KSrBr₃ [P2₁/m, No. 11] by ML-r2SCAN+rVV10 shifted to the HSE06 gap => 589 nm absorption coefficient due to k-conserving transitions 0.0 per μm
Y₂H₂TeSe [P-3m1, No. 164] by ML-r2SCAN shifted to the HSE06 gap => 589 nm absorption coefficient due to k-conserving transitions 0.1 per μm